Estimates, from a fitted model

For each compound: ML-estimated average atomic volume [Å³]; ML-estimated heat conductivity [W/(m K)]; ML-estimated melting point [K]
PtNb₁₀ | 17.67 23.7 2163
Fe₁.₀₉₁Al₁.₈₁₂₆Sc₀.₀₉₅₄O₄ | 9.78 6.1 2012
Cs₃Co₀.₉₇Mn₀.₀₃O₃ | 25.1 0.84 970
Li10P2S2O13 | 10.20 2.06 1159
K₂Cu₃O₁₃S₂.₂Se₀.₈ | 13.43 1.84 965
TmSiFe | 17.03 6.7 1773
RbEuP0.3As0.7Se3 | 30.7 0.77 1013
H₅PbC₈N₉ | 12.85 2.06 444
NdP₂IO₉ | 13.93 1.53 1156
Re₂K₂S₅ | 24.3 1.70 1085
Eu₃KGeI₃O₄ | 24.9 1.35 1332
Ba₅H₄BF₂N₂ | 19.38 1.15 1125
CaPtBi₂Se₆ | 25.6 0.70 1094
RbCeAs2S7 | 26.1 0.84 943
H₇AuC₆NF₃O | 10.87 1.58 425
CdH₈C₁₂S₂N₄Cl₂ | 12.90 1.92 580